CuInS3 (P2_1) by ML-r2SCAN+rVV10 -> minimum unscreened ħω_p over polarizations 0.8 eV